Calculated results with some random noise added

formula & symmetry & case & method & remark & result \\
\hline
ZnO & P63mc & C atom at an interstitial site with charge +4, wurtzite & approximate HSE06 & - & diffusion barrier (within the (0 0 1) plane) 1.82 eV \\
hafnon, HfSiO4 & - & La_Hf-Ti_Hf pair & approximate HSE06 & - & ε(+2/+1) − E_V 0.34 eV \\
monoclinic HfO2 & P21/c & silicon replacing a hafnium atom paired with titanium in place of one hafnium atom & approximate HSE06 & some electrons of Si_Hf–Ti_Hf(-3) may be the host's own; Si_Hf–Ti_Hf(-4) may not be converged & transition level above valence band (-3/-4) 6.2 eV \\
3C-SiC & - & Al at a Si site & approximate HSE06 & Al_Si(0) may not be converged & 0/-1 level, VBM-referenced 0.57 eV \\
α-quartz SiO2 & - & Mg_Si-S_O pair & approximate HSE06 & - & transition level above valence band (+2/0) 2.53 eV \\
LiTaO3 & - & Ar interstitial [0], rhombohedral & approximate r2SCAN & - & hopping barrier for long-range diffusion (in all three dimensions) 1.8 eV \\
β-Ga2O3 & - & nearest-neighbor pair of a V_Ga vacancy and Mg in place of one Ga atom & approximate HSE06 & Mg_Ga–v_Ga(+1) can rearrange into a lower defect; the host may rearrange around Mg_Ga–v_Ga(+1); Mg_Ga–v_Ga(-1) has rearranged away from the named sites; Mg_Ga–v_Ga can rearrange into a lower defect & thermodynamic charge transition level (+1/-1) from the valence band 1.17 eV \\
wurtzite GaN & - & substitutional Mn on the Ga sublattice & approximate HSE06 & - & +1/0 thermodynamic level (from VBM) 1.29 eV \\
monoclinic ZrO2 & P21/c & nearest-neighbour configuration of substitutional La on the Zr site and Ga on the Zr sublattice & approximate HSE06 & the host may rearrange around Ga_Zr–La_Zr(0) & neutral-state association energy 1.64 eV \\
CaF2 & Fm-3m & Zn_i^+2, fluorite-type & approximate HSE06 & - & migration energy (in all three dimensions) 2.26 eV \\
hexagonal La2O3 & - & Si_La-Sr_La pair & approximate HSE06 & - & binding energy of the pair in charge state -2 -0.24 eV \\
α-Al2O3 & R-3c & Ga_Al-O_i pair & approximate HSE06 & - & binding energy for Ga_Al(0) + O_i(0) → Ga_Al–O_i(0) 0.08 eV \\
Sc2O3 & - & Al_i, q = +3, bixbyite & approximate HSE06 & - & energy barrier for diffusion (excluding formation) (in all three dimensions) 1.78 eV \\
CuAu-I ordered InGaAs2 & - & first-neighbour pair formed by C substituting for As and Si substituting for In, an ordered alloy & approximate HSE06 & C_As–Si_In(0) can rearrange into a lower defect & binding energy of the neutral pair 0.7 eV \\
wurtzite AlN & - & Ge_Al-V_N pair & approximate HSE06 & Ge_Al–v_N(-4) may not be converged & binding energy (Fermi level at the conduction band's bottom) 3.31 eV \\
zinc-blende InP & F-43m & P on In's site next to Zn on In's site & approximate HSE06 & - & pair binding energy at total charge +1 0.67 eV \\
HfZrO4 & Pc & -1 state of interstitial H, ordered ferroelectric & approximate r2SCAN & - & diffusion barrier (along [0 0 1]) 1.09 eV \\
diamond cubic Si & Fd-3m & first-neighbour pair formed by the H interstitial and substitutional Ag on the Si site & approximate HSE06 & - & (+1/0) level measured from the valence band maximum 0.5 eV \\
zinc-blende CdTe & - & Co interstitial [+1], unpaired electrons: 2 & approximate r2SCAN & The search reached its limit of time before it had tried every likely hop, so a lower path is likelier than usual & activation energy for migration (in all three dimensions) 0.06 eV \\
Ir & - & Mg_Ir bound to a nearest-neighbour Ir vacancy, fcc & approximate r2SCAN & - & hopping barrier for long-range diffusion (in all three dimensions) 2.77 eV \\
MgO & Fm-3m & F_O-Sc_Mg pair & approximate HSE06 & - & neutral binding energy -0.43 eV \\
zinc-blende GaAs & - & Be in place of one Ga atom next to Si at an As site & approximate HSE06 & - & binding energy for all-neutral constituents -0.32 eV \\
cuprite Cu2O & - & Mg on Cu's site next to a vacancy of O & approximate HSE06 & Mg_Cu–v_O(+1) has rearranged away from the named sites & binding energy for E_F pinned at the valence band's top 0.29 eV \\
h-BN & P63/mmc & N on B's site next to interstitial H & approximate HSE06 & the host may rearrange around N_B–H_i(-1) & transition level above valence band (0/-1) 4.01 eV \\
rutile TiO2 & - & nearest-neighbour configuration of a vacancy on the O sublattice and one F atom in place of a host O atom & approximate HSE06 & sensitive to the host's soft mode; F_O–v_O(+3) may not be converged & charge transition level (+3/+1) below the conduction band minimum 0.33 eV \\
beta-Si3N4 & P63/m & nearest-neighbor pair of P at a Si site and B on the Si site & approximate HSE06 & - & binding energy (positive if they attract) (between neutral defects) 4.79 eV \\
rutile GeO2 & - & Ga_Ge substitution next to Si on the Ge site & approximate HSE06 & - & binding energy associated with Ga_Ge(0) + Si_Ge(0) → Ga_Ge–Si_Ge(0) 0.34 eV \\
bixbyite In2O3 & - & Ga occupying one In site paired with a single N atom replacing O at nearest-neighbour distance & approximate HSE06 & - & +1/0 charge-state transition energy above the VBM 1.9 eV \\
zinc-blende AlAs & - & Al monovacancy next to one Te atom in place of a host As atom & approximate HSE06 & v_Al can rearrange into a lower defect & binding energy (positive if they attract) (Te_As(+1) + v_Al(-1) → Te_As–v_Al(0)) 1.54 eV \\
rhombohedral LaAlO3 & - & N on the O site paired with Si at an Al site & approximate HSE06 & - & ε(+1/0) − E_V 1.49 eV \\
orthorhombic Si2N2O & - & nearest-neighbour pair of one F atom in place of a host O atom and B occupying one Si site & approximate HSE06 & - & complex binding energy for total charge 0 2.72 eV \\
cubic BAs & F-43m & Be on B's site next to Si on B's site & approximate HSE06 & - & equilibrium binding energy at mid-gap 0.56 eV \\